Estimates for ideal, clean interfaces

[ML-r²SCAN+rVV10] K(110) on ZnF2(100) (rutile structure) (remark: this method has passed no lab check, and failed one on pairs that react): reversible work per unit area to separate the interface into two free surfaces = 0.8 J/m^2
[ML-r²SCAN+rVV10] hcp Os(101̄0) on orthorhombic AlTaO₄(001) (remark: this method failed a lab check: work of separation): work per unit area to separate the interface into two free surfaces = 1.75 J/m^2